Machine-learning estimates, not calculations

Within surrogate HSE06, migration of the W_Cd–V_Cd pair in CdTe (F-43m) (zinc-blende, neutral charge state) is found to have a migration barrier of 1.76 eV. Within surrogate r2SCAN, diffusion of interstitial tin in GaSb (F-43m) (zinc-blende, 1+ charge state) is found to have a migration barrier of 1.02 eV. Within ML-estimated r2SCAN, Mn migration by the interstitial mechanism in ZnSe (F-43m) (zinc-blende, charge +1) is found to have a migration barrier of 0.45 eV. Within surrogate r2SCAN, diffusion of interstitial boron in ordered Si0.5Ge0.5 (F-43m) (ordered zinc-blende, neutral charge state) is found to have a migration barrier of 0.73 eV. Diffusion of interstitial phosphorus in In2O3 (Ia-3) (bixbyite, 1- charge state) was studied in ML-HSE06, where its migration barrier equals 1.77 eV. Within surrogate HSE06, diffusion of interstitial lanthanum in BN (F-43m) (zinc-blende, 3+ charge state) is found to have a migration barrier of 2.95 eV. Within ML-r2SCAN, Hf migration by the interstitial mechanism in SiO2 (P3221) (α-quartz, charge 0) is found to have a migration barrier of 1.21 eV. Within ML-predicted r2SCAN, migration of the Pt_Si–V_Si pair in NiSi (Pnma) (orthorhombic) is found to have a migration barrier of 1.89 eV. F migration by the vacancy mechanism in GaN (P63mc) (wurtzite, on N's site, paired with a vacancy of N, charge +1) was studied in ML-predicted HSE06, where its migration barrier equals 4.08 eV. Within ML-r2SCAN, diffusion of interstitial ruthenium in HfO2 (P21/c) (monoclinic, 4+ charge state) is found to have a migration barrier of 3.21 eV. Within ML-predicted r2SCAN, diffusion of interstitial vanadium in SnO (P4/nmm) (tetragonal, 2+ charge state) is found to have a migration barrier of 0.98 eV. Migration of the N_P–V_P pair in GaP (F-43m) (zinc-blende, 3- charge state) was studied in ML-predicted r2SCAN, where its migration barrier equals 2.64 eV. Within estimated r2SCAN, diffusion of interstitial antimony in ZrSiO4 (I41/amd) (zircon-type, neutral charge state) is found to have a migration barrier of 0.34 eV. Within ML-predicted r2SCAN, Nb migration by the vacancy mechanism in GaAs (F-43m) (zinc-blende, on Ga's site, paired with a vacancy of Ga, charge -2) is found to have a migration barrier of 2.15 eV. Within ML-r2SCAN, diffusion of interstitial boron in Nb (Im-3m) (bcc) is found to have a migration barrier of 1.01 eV. Within ML-predicted HSE06, diffusion of interstitial iodine in AlAs (F-43m) (zinc-blende, 1+ charge state) is found to have a migration barrier of 1.43 eV. Within ML-estimated r2SCAN, Fe migration by the interstitial mechanism in TiO2 (I41/amd) (anatase, charge +2) is found to have a migration barrier of 0.88 eV. Diffusion of interstitial phosphorus in Al2O3 (R-3c) (corundum, 3+ charge state) was studied in ML-estimated r2SCAN, where its migration barrier equals 2.77 eV. Within estimated HSE06, diffusion of interstitial niobium in CaF2 (Fm-3m) (fluorite-type, 3+ charge state) is found to have a migration barrier of 2.59 eV. Within ML-estimated r2SCAN, As migration by the vacancy mechanism in Sc2O3 (Ia-3) (bixbyite, on O's site, paired with a vacancy of O, charge -1) is found to have a migration barrier of 3.67 eV. Within ML-r2SCAN, diffusion of interstitial argon in ZnO (P63mc) (wurtzite, neutral charge state) is found to have a migration barrier of 0.85 eV. Diffusion of interstitial sodium in MgO (Fm-3m) (rock-salt, 1+ charge state) was studied in surrogate r2SCAN, where its migration barrier equals 1.17 eV. As migration by the interstitial mechanism in C (Fd-3m) (diamond-cubic, charge -1) was studied in ML-estimated HSE06, where its migration barrier equals 4.53 eV. Within ML-r2SCAN, W migration by the interstitial mechanism in ZrO2 (P42/nmc) (tetragonal, charge +2) is found to have a migration barrier of 2.23 eV.